Estimates for ideal, clean interfaces

compound; method; remark; work of separation [J/m²]
orthorhombic SrCaGe(100)/tetragonal Cu2ZnGeSe4(101); surrogate r²SCAN+rVV10; -; 1.74
Pnma NiGe(001) on Pnma MgB4(001); surrogate r²SCAN+rVV10; this method failed a lab check: work of separation; 2.59
cubic VTc(110)/monoclinic Ta2Te3(20-1); surrogate r²SCAN+rVV10; -; 1.68
cubic CdTe(111)B/rhombohedral CaMgC2O6(10-14); surrogate r²SCAN+rVV10; -; 0.41